Surrogate-model predictions

ML-estimated HSE predicts that a Mo-on-Ga substitution adjacent to a vacancy on the Ga sublattice in beta-Ga₂O₃ (C2/m, no. 12) has a pair binding energy (Mo_Ga•• + V_Ga′ → (Mo_Ga–V_Ga)•, positive = bound) of 2.12 eV.

surrogate HSE predicts that Re on Mo's site next to interstitial Li in 2H-MoS2 (P63/mmc) has a pair binding energy (neutral defects, positive = bound) of -0.05 eV.

surrogate HSE gives a Ca-on-Hf substitution adjacent to a Zr antisite on the O site in HfZrO₄ (Pc, no. 7) (ordered arrangement of the alloy atoms) a pair binding energy (Ca_Hf′′ + Zr_O× → (Ca_Hf–Zr_O)′′, positive = bound) of 0.44 eV.

ML-predicted HSE gives Sn on Si's site next to interstitial K in alpha-quartz SiO2 (P3221) a pair binding energy (neutral defects, positive = bound) of 2.67 eV.

ML-estimated HSE gives As at a substitutional site adjacent to the Be interstitial in cubic diamond (C) a pair binding energy (neutral defects, positive = bound) of 0.92 eV.

estimated HSE gives a Li-on-Hf substitution adjacent to a Ta-on-Hf substitution in monoclinic HfO₂ a pair binding energy (Li_Hf′′′ + Ta_Hf• → (Li_Hf–Ta_Hf)′′, positive = bound) of 0.94 eV.

ML-HSE gives a Ge-on-Al substitution adjacent to a Li-on-Al substitution in α-Al₂O₃ a pair binding energy (neutral defects, positive = bound) of 5.53 eV.

ML-HSE gives the Co interstitial adjacent to the F interstitial in GaN a pair binding energy (Coᵢ• + Fᵢ′ → (Coᵢ–Fᵢ)×, positive = bound) of 0.9 eV.

estimated HSE predicts that an Ag-on-Zn substitution adjacent to a Lu-on-Zn substitution in ZnSe has a pair binding energy (Ag_Zn′ + Lu_Zn• → (Ag_Zn–Lu_Zn)×, positive = bound) of 0.41 eV.

ML-estimated HSE gives P at a substitutional site adjacent to the Co interstitial in Si a pair binding energy (P_Si• + Coᵢ× → (P_Si–Coᵢ)•, positive = bound) of -0.05 eV.

surrogate HSE predicts that a K-on-Sn substitution adjacent to a Si-on-Sn substitution in tetragonal SnO has a pair binding energy (K_Sn′ + Si_Sn× + h⁺ → (K_Sn–Si_Sn)×, positive = bound) of 0.43 eV.

surrogate HSE gives a Hf-on-In substitution adjacent to the Co interstitial in CuAu-I ordered InGaAs₂ (P4̄m2, no. 115) (ordered arrangement of the alloy atoms) a pair binding energy (Hf_In• + Coᵢ• → (Hf_In–Coᵢ)••, positive = bound) of -0.24 eV.

estimated HSE predicts that a Ca-on-Al substitution adjacent to a Mo-on-Al substitution in AlN has a pair binding energy (Fermi energy at mid-gap, positive = bound) of 0.68 eV.

estimated HSE predicts that a Mn-on-Si substitution adjacent to a vacancy on the Si sublattice in ZrSiO₄ (I4₁/amd, no. 141) has a pair binding energy (Mn_Si× + V_Si′′′ → (Mn_Si–V_Si)′′′, positive = bound) of 0.84 eV.

ML-estimated HSE gives S on O's site next to Y on Zr's site in monoclinic ZrO2 (P21/c) a pair binding energy (Fermi level at the host's own trapped hole's level, positive = bound) of 1.12 eV.

estimated HSE gives In at a substitutional site adjacent to the N interstitial in Ge a pair binding energy (neutral defects, positive = bound) of 1.02 eV.

ML-HSE predicts that a Ni-on-Ti substitution adjacent to a Se-on-O substitution in anatase (TiO₂) has a pair binding energy (neutral defects, positive = bound) of 1.81 eV.

estimated HSE gives Fe on In's site next to Li on In's site in bixbyite In2O3 (Ia-3) a pair binding energy (Fermi level at the host's own trapped hole's level, positive = bound) of 0.2 eV.

ML-HSE gives a Sn-on-In substitution adjacent to a Ti-on-In substitution in InGaZnO₄ (P2/m, no. 10) (ordered arrangement of the alloy atoms) a pair binding energy (Fermi energy at the conduction band edge, positive = bound) of -0.31 eV.

ML-HSE predicts that a N-on-O substitution adjacent to the Mn interstitial in hexagonal La₂O₃ has a pair binding energy (N_O′ + Mnᵢ× → (N_O–Mnᵢ)′, positive = bound) of 0.36 eV.

surrogate HSE gives F on O's site next to Te on O's site in Si2N2O (Cmc21) a pair binding energy (F_O′ + Te_O′′ → (F_O–Te_O)′′′, positive = bound) of -0.11 eV.

ML-predicted HSE gives a Ge-on-Si substitution adjacent to a Mn-on-Si substitution in beta-Si₃N₄ a pair binding energy (Ge_Si× + Mn_Si× → (Ge_Si–Mn_Si)×, positive = bound) of 0.01 eV.

ML-HSE predicts that Sr on W's site next to Ta on W's site in 2H-WSe2 (P63/mmc) has a pair binding energy (Sr_W× + Ta_W′ → (Sr_W–Ta_W)′, positive = bound) of 0.33 eV.

ML-HSE gives a Pt-on-Si substitution adjacent to the K interstitial in 3C-SiC a pair binding energy (Pt_Si′′ + Kᵢ• → (Pt_Si–Kᵢ)′, positive = bound) of 1.38 eV.

estimated HSE gives Ag on Sc's site next to Se on O's site in cubic Sc2O3 (Ia-3) a pair binding energy (Fermi energy at mid-gap, positive = bound) of 0.81 eV.

surrogate HSE predicts that a Li-on-Be substitution adjacent to a vacancy on the Be sublattice in alpha-BeO has a pair binding energy (Li_Be′ + V_Be• → (Li_Be–V_Be)×, positive = bound) of 1.2 eV.

estimated HSE predicts that a Sn-on-Zn substitution adjacent to an Y-on-Zn substitution in ZnO has a pair binding energy (Sn_Zn• + Y_Zn• + e⁻ → (Sn_Zn–Y_Zn)•, positive = bound) of -0.03 eV.

surrogate HSE gives S on P's site next to interstitial Be in zinc-blende InP (F-43m) a pair binding energy (S_P• + Beᵢ× → (S_P–Beᵢ)•, positive = bound) of 0.22 eV.

surrogate HSE gives a Ca-on-Mg substitution adjacent to an I-on-O substitution in MgO a pair binding energy (Ca_Mg× + I_O′ → (Ca_Mg–I_O)′, positive = bound) of 0.41 eV.

ML-HSE gives an I-on-As substitution adjacent to a vacancy on the B sublattice in cubic BAs (F4̄3m, no. 216) a pair binding energy (I_As•• + V_B′′′ → (I_As–V_B)′, positive = bound) of 3.91 eV.

ML-predicted HSE predicts that a vacancy of Al next to interstitial Cr in zinc-blende AlAs (F-43m) has a pair binding energy (V_Al× + Crᵢ• → (V_Al–Crᵢ)•, positive = bound) of 1.66 eV.